Estimates, from a fitted model

For each compound: ML-estimated enthalpy of formation from the elements [eV/at.]; ML-estimated melting point T_m [kelvins]; ML-estimated volume per atom [Å³]
H4 Mo2 O10 Si1 | -1.82 721 11.5
Mn2TlAu | -0.05 1175 17.8
RbYO3 | -2.49 1475 16.4
orthorhombic Li1 N1 Sr1 [No. 62] | -0.60 1241 17.2
orthorhombic O6 Pr2 Se1 [No. 19] | -2.65 1764 14.0
NdCr2B6 [Immm] | -0.55 2574 9.5
Ce1 Sb2 Tb1 | -1.28 2121 31
N2 Sr1 Ta1 | -1.50 2506 13.3